At the ML-r²SCAN level, NbO5P (space group Im-3m, no. 229) shows a bulk modulus of 166 GPa.

According to ML-r2SCAN+rVV10, the neodymium platinum selenide Nd6PtSe5 (space group C2/m, no. 12) has a bulk modulus of 73 GPa.

At the ML-r2SCAN+rVV10 level, YAg2AsO4 (space group P1, no. 1) shows a bulk modulus of 78 GPa.

According to ML-r2SCAN+rVV10, InTlBaGeTe2S2 (space group P-421c, no. 114) has a bulk modulus of 31.3 GPa.

According to ML-r2SCAN+rVV10, the barium strontium tin nitride Ba4Sr2SnN2 (space group C2221, no. 20) has a bulk modulus of 26.1 GPa.

At the ML-r²SCAN level, InPBi2 (space group I-4m2) shows a bulk modulus of 44.5 GPa.

At the ML-r²SCAN level, Mn3Ge2O10 (space group Cm, no. 8) shows a bulk modulus of 181 GPa.

According to ML-r²SCAN, LiNi2P2 (space group I4/mmm) has a bulk modulus of 126 GPa.